Surrogate-model predictions

Crystal  Space group  System  Method  Pair binding energy at total charge -1 [eV]
HfO2  Pca21  nearest-neighbor pair of a Fe atom occupying a Hf site and Al on the Hf site  ML-predicted HSE06  0.3